Estimates from a network trained on simulations for known or invented materials

With ML-r2SCAN with HSE06 band edges, we obtain for a film of Ti5Sn3 on GaSb(100) (remark: this method failed a lab check) an E_c − E_F at the interface of 0.44 eV.
Calculations on FeSn on O-terminated diamond(111) with ML-r2SCAN with HSE06 band edges (remark: this method failed a lab check) yield an E_c − E_F at the interface of 3.93 eV.
With ML-r2SCAN with HSE06 band edges, we obtain for a film of α-FeSi2 on 3C-SiC(110) (remark: this method failed a lab check) an E_c − E_F at the interface of 0.46 eV.
Calculations on HfPt3 on ZnS(110) with ML-r2SCAN with HSE06 band edges (remark: this method failed a lab check) yield an E_c − E_F at the interface of 1.48 eV.
With ML-r2SCAN with HSE06 band edges, we obtain for a film of PtAl2 on AlGaAs2(001) (remark: this method failed a lab check) an E_c − E_F at the interface of 1.00 eV.
Calculations on a film of AuAl2 on β-Ga2O3(010) with ML-r2SCAN with HSE06 band edges (remark: this method failed a lab check) yield an E_c − E_F at the interface of 0.15 eV.
Calculations on Lu3Si5 on α-Ga2O3(0001) with ML-r2SCAN with HSE06 band edges (remark: this method failed a lab check) yield an E_c − E_F at the interface of -0.05 eV.
With ML-r2SCAN with HSE06 band edges, we obtain for a film of Zr3Si2 on β-Ga2O3(100) (remark: this method failed a lab check) an E_c − E_F at the interface of 0.13 eV.
With ML-r2SCAN with HSE06 band edges, we obtain for a film of MoP on Si(111), with interfacial Al (remark: this method failed a lab check) an E_c − E_F at the interface of 0.51 eV.
With ML-r2SCAN with HSE06 band edges, we obtain for a film of YPd3 on SiGe(110) (remark: this method failed a lab check) an E_c − E_F at the interface of 0.73 eV.
With ML-r2SCAN with HSE06 band edges, we obtain for a film of LaPt5 on N-terminated diamond(100) (remark: this method failed a lab check) an E_c − E_F at the interface of 3.43 eV.
Calculations on a film of VH2 on β-Ga2O3(001) with ML-r2SCAN with HSE06 band edges (remark: this method failed a lab check) yield an E_c − E_F at the interface of 0.35 eV.